Estimated by a model fitted to DFT

Crystal & Theory & Work of separation per unit area [J m⁻²] \\
\hline
hexagonal magnesium diboride (101̄0) covered by cubic ZrRu(110) & surrogate r²SCAN+rVV10 & 4.6 \\